Machine-learning estimates, not calculations

ML-estimated r2SCAN gives migration of the C interstitial in θ-alumina (C2/m, no. 12) (net charge +4) a migration barrier of 1.69 eV.
ML-predicted HSE06 gives W migration by the interstitial mechanism in ZnTe (F-43m) (zinc-blende, charge +1) a migration barrier of 1.18 eV.
ML-predicted HSE06 gives migration of the Ru interstitial in zinc-blende gallium phosphide (F-43m, no. 216) (net charge +4) a migration barrier of 1.83 eV.
ML-HSE06 gives migration of the Br interstitial in bixbyite scandium oxide (Ia-3, no. 206) (singly negative) a migration barrier of 1.64 eV.
ML-estimated r2SCAN predicts that migration of the He interstitial in β-silicon nitride (P6_3/m, no. 176) (doubly positive) has a migration barrier of 0.31 eV.
ML-estimated HSE06 predicts that migration of the Sb interstitial in β-gallium oxide (C2/m, no. 12) (singly positive) has a migration barrier of 0.46 eV.
ML-r2SCAN gives Sb migration by the interstitial mechanism in MgO (Fm-3m) (rock-salt, charge +1) a migration barrier of 0.8 eV.
ML-predicted r2SCAN predicts that migration of the Mg interstitial in 3C-silicon carbide (F-43m, no. 216) (doubly positive) has a migration barrier of 2.55 eV.
estimated HSE06 gives the Te–vacancy pair moving on the O sublattice in monoclinic hafnium oxide (P2_1/c, no. 14) (net charge 0) a migration barrier of 3.49 eV.
estimated r2SCAN gives migration of the Cl interstitial in bixbyite yttrium oxide (Ia-3, no. 206) (singly negative) a migration barrier of 1.54 eV.
ML-estimated r2SCAN predicts that migration of the In interstitial in zinc-blende cadmium telluride (F-43m, no. 216) (triply positive) has a migration barrier of 1.01 eV.
ML-predicted r2SCAN gives migration of the N interstitial in rhombohedral lanthanum aluminate (R-3c, no. 167) (triply negative) a migration barrier of 1.76 eV.
ML-predicted r2SCAN predicts that the C–vacancy pair moving on the O sublattice in hexagonal lanthanum oxide (P-3m1, no. 164) (doubly positive) has a migration barrier of 1.46 eV.
surrogate r2SCAN predicts that the Ga–vacancy pair moving on the Ta sublattice in bcc tantalum (Im-3m, no. 229) has a migration barrier of 0.99 eV.
estimated HSE06 predicts that As migration by the interstitial mechanism in CaF2 (Fm-3m) (fluorite-type, charge +3) has a migration barrier of 1.93 eV.
estimated r2SCAN predicts that migration of the Br interstitial in orthorhombic yttrium fluoride (Pnma, no. 62) (singly negative) has a migration barrier of 0.82 eV.
ML-estimated HSE06 predicts that N migration by the interstitial mechanism in LiTaO3 (R3c) (rhombohedral, charge -1) has a migration barrier of 1.09 eV.
estimated r2SCAN predicts that Mg migration by the vacancy mechanism in TaN (P-6m2) (WC-type, on N's site, paired with a vacancy of N) has a migration barrier of 4.66 eV.
ML-estimated HSE06 predicts that migration of the Lu interstitial in tetragonal tin monoxide (P4/nmm, no. 129) (singly positive) has a migration barrier of 1.12 eV.
ML-r2SCAN gives the Pt–vacancy pair moving on the C sublattice in rock-salt tantalum carbide (Fm-3m, no. 225) a migration barrier of 3.92 eV.
ML-predicted r2SCAN gives F migration by the interstitial mechanism in MoS2 (P63/mmc) (bulk 2H, charge +1) a migration barrier of 1.41 eV.
estimated r2SCAN gives migration of the Pd interstitial in orthorhombic disilicon dinitride oxide (Cmc2_1, no. 36) (doubly positive) a migration barrier of 0.55 eV.
surrogate r2SCAN gives migration of the C interstitial in zircon-type hafnium silicate (I4_1/amd, no. 141) (net charge 0) a migration barrier of 1.7 eV.
estimated r2SCAN predicts that migration of the Ge interstitial in zinc-blende indium phosphide (F-43m, no. 216) (net charge 0) has a migration barrier of 0.89 eV.